A fitted model's guesses (not simulated directly):

NiSc3Ti8 (space group Pnma, No. 62) by ML-r²SCAN => shear modulus 42.6 GPa
CdK2P2Sr (space group Pmc21, No. 26), (010) facet by ML-r2SCAN+rVV10 => surface energy 0.46 J/m²
O4OsZn (space group Cmmm, No. 65) by ML-r²SCAN => bulk modulus 187 GPa
NaSe4Tb3 (space group Pm-3m, No. 221), neutral selenium vacancy, under selenium-rich conditions by ML-r2SCAN+rVV10 => formation energy 4.78 eV
In0.1875Ga0.8125As0.3125Sb0.6875/AlAs0.5625Sb0.4375 on InP(001) by ML-HSE06 + SOC (remark: this method failed a lab check) => electron barrier from the first layer into the second 0.31 eV
Ag2P2Si (space group I-42d, No. 122), (110) facet by an ML model of the study of adsorption in HSE06 (starting from r2SCAN's structures) => adsorption energy of H by HSE06 -0.26 eV
Ge4Sc5 (space group C2/m, No. 12) by ML-GGA-PBEsol => resistivity at 300 K 94 μΩ cm
a-Te0.43Se0.34Sb0.23 by ML-r2SCAN with HSE06's shift (remark: a learned potential made the glass; this method failed a lab check) => estimated Tauc gap 0.74 eV